Output of a DFT surrogate for known or invented materials (not calculations)

ML-r2SCAN run on Si2Zn2Ga (space group C2/m) (remark: probably metallic, and in good metals electrons carry most of the heat) finished: minimum lattice thermal conductivity κ_min = 0.81 W/mK
ML-r2SCAN run on barium divanadate (space group P2_1/m) finished: minimum lattice thermal conductivity κ_min = 0.77 W/mK
ML-r2SCAN run on Sc2TaNbAl2B12 (space group P6/mmm) (remark: probably metallic, and in good metals electrons carry most of the heat) finished: minimum lattice thermal conductivity κ_min = 2.6 W/mK
ML-r2SCAN run on CrRh4Au (space group C2/m) (remark: probably metallic, and in good metals electrons carry most of the heat) finished: minimum lattice thermal conductivity κ_min = 1.0 W/mK
ML-r2SCAN run on Nd2MgV10Ge4 (space group P4/mbm) (remark: probably metallic, and in good metals electrons carry most of the heat) finished: minimum lattice thermal conductivity κ_min = 1.0 W/mK
ML-r2SCAN run on Co3AgN (space group R-3) (remark: probably metallic, and in good metals electrons carry most of the heat) finished: minimum lattice thermal conductivity κ_min = 1.3 W/mK
ML-r2SCAN run on Y2Mg2Cu (space group I4/mmm) (remark: probably metallic, and in good metals electrons carry most of the heat) finished: minimum lattice thermal conductivity κ_min = 0.66 W/mK
ML-r2SCAN run on CrAu4Zn3 (space group R-3m) (remark: probably metallic, and in good metals electrons carry most of the heat) finished: minimum lattice thermal conductivity κ_min = 0.53 W/mK
ML-r2SCAN run on Al5Zn3 (space group Cmmm) (remark: probably metallic, and in good metals electrons carry most of the heat) finished: minimum lattice thermal conductivity κ_min = 1.0 W/mK
ML-r2SCAN run on HfPt4Al (space group I4/mmm) (remark: probably metallic, and in good metals electrons carry most of the heat) finished: minimum lattice thermal conductivity κ_min = 0.81 W/mK
ML-r2SCAN run on MgVN2 (space group Pna2_1) finished: minimum lattice thermal conductivity κ_min = 1.7 W/mK
ML-r2SCAN run on La3Ga3Ge (space group Imm2) (remark: probably metallic, and in good metals electrons carry most of the heat) finished: minimum lattice thermal conductivity κ_min = 0.59 W/mK
ML-r2SCAN+U run on Co2P4O13 (space group P2_1/c) finished: minimum lattice thermal conductivity κ_min = 1.4 W/mK
ML-r2SCAN run on Zr4NiP (space group P4/nbm) (remark: probably metallic, and in good metals electrons carry most of the heat) finished: minimum lattice thermal conductivity κ_min = 0.9 W/mK
ML-r2SCAN run on NbPd3 (space group P2_1/m) (remark: probably metallic, and in good metals electrons carry most of the heat) finished: minimum lattice thermal conductivity κ_min = 1.0 W/mK
ML-r2SCAN+rVV10 run on As2H10F10N2Np2 (space group C2/c) finished: minimum lattice thermal conductivity κ_min = 0.9 W/mK